- CrB/ZnS(001) Schottky junction: ML-r²SCAN with HSE06 band edges (remark: this method failed a lab check) Ec − EF at the interface 1.20 eV
- MoSi2 on ZnO(10-10): ML-r²SCAN with HSE06 band edges (remark: this method failed a lab check) Ec − EF at the interface -0.12 eV
- CaSn3 on c-BN(001): ML-r²SCAN with HSE06 band edges (remark: this method failed a lab check) Ec − EF at the interface 3.48 eV
- WIr on Cd2SeTe(001): ML-r²SCAN with HSE06 band edges (remark: this method failed a lab check) Ec − EF at the interface 0.19 eV
- SrGe/In2AsP(001) Schottky junction: ML-r²SCAN with HSE06 band edges (remark: this method failed a lab check) Ec − EF at the interface -0.34 eV
- Ta2B/Si(001) Schottky junction: ML-r²SCAN with HSE06 band edges (remark: this method failed a lab check) Ec − EF at the interface 0.37 eV
- RuB2/diamond(001) Schottky junction: ML-r²SCAN with HSE06 band edges (remark: this method failed a lab check) Ec − EF at the interface 4.68 eV
- AuSb2/AlGaSb2(001) Schottky junction: ML-r²SCAN with HSE06 band edges (remark: this method failed a lab check) Ec − EF at the interface 0.55 eV
- YIr2 on H-terminated diamond(110): ML-r²SCAN with HSE06 band edges (remark: this method failed a lab check) Ec − EF at the interface 4.08 eV
- CoAl/AlGaN2(0001) Schottky junction: ML-r²SCAN with HSE06 band edges (remark: this method failed a lab check) Ec − EF at the interface 1.66 eV
- ScIr/GaSb(001) Schottky junction: ML-r²SCAN with HSE06 band edges (remark: this method failed a lab check) Ec − EF at the interface 0.28 eV
- YAg on Ga2AsP(110): ML-r²SCAN with HSE06 band edges (remark: this method failed a lab check) Ec − EF at the interface 0.91 eV
- Rh/H-terminated diamond(001) Schottky junction: ML-r²SCAN with HSE06 band edges (remark: this method failed a lab check) Ec − EF at the interface 4.80 eV
- ErPt2/Ge(110) Schottky junction: ML-r²SCAN with HSE06 band edges (remark: this method failed a lab check; 4f levels left out) Ec − EF at the interface 0.55 eV
- HfSn/CdS(000-1) Schottky junction: ML-r²SCAN with HSE06 band edges (remark: this method failed a lab check) Ec − EF at the interface 0.30 eV
- Mo/AlGaN2(0001) Schottky junction: ML-r²SCAN with HSE06 band edges (remark: this method failed a lab check) Ec − EF at the interface 1.60 eV
- Mg5Ga2/H-terminated diamond(110) Schottky junction: ML-r²SCAN with HSE06 band edges (remark: this method failed a lab check) Ec − EF at the interface 4.77 eV
- Pt2Ge/Si(001) Schottky junction: ML-r²SCAN with HSE06 band edges (remark: this method failed a lab check) Ec − EF at the interface 0.67 eV
- Ti3SiC2/SiGe(001) Schottky junction: ML-r²SCAN with HSE06 band edges (remark: this method failed a lab check) Ec − EF at the interface 0.60 eV
- HfSn/Ga2AsSb(110) Schottky junction: ML-r²SCAN with HSE06 band edges (remark: this method failed a lab check) Ec − EF at the interface 0.02 eV
- HfGe on AlP(001): ML-r²SCAN with HSE06 band edges (remark: this method failed a lab check) Ec − EF at the interface 0.49 eV
- CaSn3/Si(111) Schottky junction, with Au segregated at the interface: ML-r²SCAN with HSE06 band edges (remark: this method failed a lab check) Ec − EF at the interface 0.50 eV
- TaN/GaN(000-1) Schottky junction: ML-r²SCAN with HSE06 band edges (remark: this method failed a lab check) Ec − EF at the interface 0.81 eV
- Au2Pb/SiGe(110) Schottky junction: ML-r²SCAN with HSE06 band edges (remark: this method failed a lab check) Ec − EF at the interface 0.85 eV